Estimated by a model fitted to DFT

| crystal | symmetry | system | method | remark | result |
|---|---|---|---|---|---|
| θ-Al₂O₃ | C2/m | substitutional Ni impurity at the Al site next to a substitutional C impurity at the O site | ML-predicted HSE06 hybrid DFT | shallow levels aren't counted | transition level above valence band (-2/-3) 5.49 eV |
| 4H-SiC | P6₃mc | substitutional F impurity at the C site next to a substitutional B impurity at the C site | ML-predicted HSE06 hybrid DFT | - | binding energy (positive if they attract) (between neutral defects) 3.26 eV |
| wurtzite GaN | P63mc | Mn on Ga's site next to Mn on Ga's site | ML-HSE06 hybrid DFT | shallow levels aren't counted | transition level above valence band (-1/-2) 2.3 eV |
| tetragonal ZrO₂ | P4₂/nmc | Inᵢ migration, q=+3 | ML-HSE06 hybrid DFT | - | migration barrier 2.09 eV |
| ZnO | - | H in an interstitial position next to Be in an interstitial position | surrogate HSE06 hybrid DFT | - | binding energy (positive if they attract) (Be_i(+2) + H_i(+1) + 2 e⁻ → Be_i–H_i(+1)) -0.27 eV |
| monoclinic ordered Hf₀.₅Zr₀.₅O₂ | Pc | vacant Hf site next to a substitutional Ge impurity at the Hf site, compositionally ordered alloy | estimated HSE06 hybrid DFT | - | binding energy (positive if they attract) (Ge_Hf(-2) + v_Hf(-4) → Ge_Hf–v_Hf(-6)) -0.68 eV |
| α-quartz SiO₂ | - | substitutional Y impurity at the Si site next to a substitutional As impurity at the Si site | ML-HSE06 hybrid DFT | - | binding energy (positive if they attract) (As_Si(+1) + Y_Si(0) → As_Si–Y_Si(+1)) 0.75 eV |
| beta-Si₃N₄ | - | vacant Si site next to a substitutional Li impurity at the Si site | ML-predicted HSE06 hybrid DFT | shallow levels aren't counted | transition level above valence band (0/-1) 1.14 eV |
| AlN | - | substitutional Hf impurity at the Al site next to a substitutional Cd impurity at the Al site | ML-HSE06 hybrid DFT | - | binding energy (positive if they attract) (Cd_Al(-1) + Hf_Al(0) → Cd_Al–Hf_Al(-1)) 0.23 eV |
| MgO | - | Pᵢ migration, q=+5 | ML-r2SCAN meta-GGA | - | migration barrier 3.38 eV |
| CuAu-I ordered InGaAs2 | P-4m2 | Ag on Ga's site next to interstitial F, an ordered alloy | ML-HSE06 hybrid DFT | - | binding energy (positive if they attract) (Ag_Ga(0) + F_i(-1) → Ag_Ga–F_i(-1)) 0.48 eV |
| cubic BN | F4̄3m | Co in an interstitial position next to a substitutional Cd impurity at the B site | ML-predicted HSE06 hybrid DFT | shallow levels aren't counted | transition level above valence band (+1/0) 2.78 eV |
| ferroelectric orthorhombic HfO₂ | - | substitutional Si impurity at the O site next to a substitutional Sc impurity at the Hf site | surrogate HSE06 hybrid DFT | - | binding energy (positive if they attract) (Sc_Hf(-1) + Si_O(-2) → Sc_Hf–Si_O(-3)) -0.3 eV |
| Cu2O | Pn-3m | vanadium migration by the interstitial mechanism, cuprite, charge 0 | estimated r2SCAN meta-GGA | - | migration barrier 0.82 eV |
| Au | - | I–vacancy pair moving on the Au sublattice | surrogate r2SCAN meta-GGA | - | migration barrier 0.9 eV |
| ZnS | F-43m | Br migration by the interstitial mechanism, zinc-blende, charge +1 | ML-r2SCAN meta-GGA | - | migration barrier 0.66 eV |
| zinc-blende Si₀.₅Ge₀.₅ | - | substitutional Sb impurity at the Si site next to a substitutional S impurity at the Ge site, compositionally ordered alloy | ML-predicted HSE06 hybrid DFT | shallow levels aren't counted | transition level below conduction band (+1/0) 0.06 eV |
| Si | - | Co in an interstitial position next to C in an interstitial position | surrogate HSE06 hybrid DFT | - | binding energy (positive if they attract) (C_i(-1) + Co_i(+1) → C_i–Co_i(0)) 1.48 eV |
| hexagonal La₂O₃ | P3̄m1 | substitutional Te impurity at the O site next to a substitutional S impurity at the O site | ML-HSE06 hybrid DFT | - | binding energy (positive if they attract) (S_O(+2) + Te_O(0) → S_O–Te_O(+2)) 1.29 eV |
| diamond (C) | - | B substitutional next to an Ag substitutional | ML-estimated HSE06 hybrid DFT | - | binding energy (positive if they attract) (between neutral defects) 3.36 eV |
| InP | - | substitutional S impurity at the P site next to a substitutional As impurity at the In site | ML-predicted HSE06 hybrid DFT | - | binding energy (positive if they attract) (As_In(0) + S_P(+1) → As_In–S_P(+1)) 0.71 eV |
| anatase TiO₂ | I4₁/amd | F in an interstitial position next to a substitutional N impurity at the O site | ML-estimated HSE06 hybrid DFT | shallow levels aren't counted | transition level above valence band (+4/-2) 2.27 eV |
| monoclinic InGaZnO₄ | P2/m | Fe in an interstitial position next to a substitutional Re impurity at the In site, compositionally ordered alloy | ML-predicted HSE06 hybrid DFT | - | binding energy (positive if they attract) (Fermi level at the valence band's top) -2.64 eV |
| zircon-type ZrSiO₄ | - | substitutional F impurity at the O site next to a substitutional As impurity at the O site | ML-estimated HSE06 hybrid DFT | - | binding energy (positive if they attract) (As_O(+2) + F_O(+1) → As_O–F_O(+3)) -0.14 eV |